Calculated results with some random noise added

| compound | symmetry | case | functional | remark | result |
|---|---|---|---|---|---|
| polar orthorhombic HfO2 | Pca2_1, No. 29 | (Si_Hf–Ti_Hf) defect complex | approximate DFT-HSE06 | the host may rearrange around Si_Hf–Ti_Hf(+2); the host may rearrange around Ti_Hf(+2) | binding energy (positive if they attract) (Fermi level at the host's own trapped hole's level) 0.76 eV |
| monoclinic hafnium zirconium oxide (HfZrO4) | Pc, No. 7 | (W_Hf–O_i) defect complex, modeled as an ordered alloy | approximate DFT-HSE06 | - | binding energy (positive if they attract) (W_Hf(0) + O_i(-2) → W_Hf–O_i(-2)) 0 eV |
| Si | - | (F_i–F_i) defect complex | approximate DFT-HSE06 | - | binding energy (positive if they attract) (F_i(-1) + F_i(+1) → F_i–F_i(0)) 1.95 eV |
| monoclinic ZrO2 | P21/c | C on O's site next to Ga on Zr's site | approximate DFT-HSE06 | - | binding energy (positive if they attract) (between neutral defects) 4.33 eV |